Provenance: each value below was estimated by a machine-learned model emulating the named method, and none was calculated or measured. Some random noise has been added.

The ML-r2SCAN functional places the relaxed work of separation for the TiAl(101)/PtCoO2(01-12) interface with 11.6 hydrogen atoms per square nanometre (remark: not checked against measurements) at 1.6 J m⁻².
The ML-HSE06 functional places the complex binding energy for neutral pair from neutral constituents (> 0 is attractive) for the Ti-C pair (Ti$_{i}$–C$_{O}$) in theta-Al$_2$O$_3$ at 6.8 eV.
This section concerns the phosphorus-on-Si substitution at the interface that Si(001) forms with Sn (white tin) (remark: an idealized interface), whose energy of segregation (dopant at the optimal interface site minus dopant in the semiconductor) in ML-r2SCAN is about -0.9 eV.
Density functional theory with ML-HSE06 puts the binding energy (positive if they attract) (between neutral defects) for the S-Al pair (SGe–AlSi) in zinc-blende SiGe (compositionally ordered alloy) at about 1.91 eV.
The ML-HSE06 data give the E_bind for neutral pair from neutral constituents (positive means attraction) for a vacancy of Cu next to Na on Cu's site in Cu2O (Pn-3m) as 0.99 eV.
For a vanadium atom occupying a Si lattice site neighboring interstitial Hf in zircon (ZrSiO₄), the binding energy of the complex for neutral pair from neutral constituents (energy cost of separating the pair) expected from ML-HSE06 is about 1.9 eV.
